Estimates, from a fitted model

# ML-estimated conduction-band effective mass [m₀]; ML-estimated shear modulus [GPa]; ML-estimated band gap [electron volts]; ML-estimated bulk modulus [GPa]
Na₂BeCl₄ 0.46, 10.0, 7.54, 21.0
CeBiS₃ [Pnma] 1.4, 27.0, 0.87, 57
Rb₀.₈₅Cs₀.₁₅CrSe₂ 0.54, 26.6, 1.33, 46.4
Sr₃Al₂P₄ 0.67, 32.6, 1.98, 56
AsS₀.₈Se₁.₂ [P2₁] 0.59, 9.9, 1.85, 14.5
Li₄CdAs₂ 0.23, 28.2, 1.40, 38.8
Cd1.45In1.1Sn0.288Si0.162O4 0.23, 46.5, 3.10, 150
Al2InP3 0.39, 42.0, 2.37, 81
TbTeCl 0.63, 22.6, 1.76, 47.0
B0.8Ga0.2 0.48, 120, 1.57, 162
Tm₁.₅Ho₀.₅SO₂ 0.71, 70, 4.40, 126
Zn₀.₉Mg₀.₁Se 0.15, 26.6, 2.77, 63
La₄RhC₆N₁₃ 1.7, 33.3, 2.68, 86
NdSi₀.₀₃Br₂.₉₇ [C2/m] 1.3, 13.6, 4.22, 29.0
EuMnBeO₄ 6.3, 68, 1.91, 162
FePtSe₃ [R3̄] 0.75, 27.7, 0.49, 54